- platinum (001) deposited on lanthanum oxide (0001): ML-r2SCAN+rVV10 with HSE06 band edges n-SBH 3.01 eV
- Mo3Ca on a-HfO2, with 4.5 O/nm² at the interface: ML-r²SCAN (remark: a learned potential made the glass) unrelaxed interfacial separation energy per unit area 3.03 J m⁻²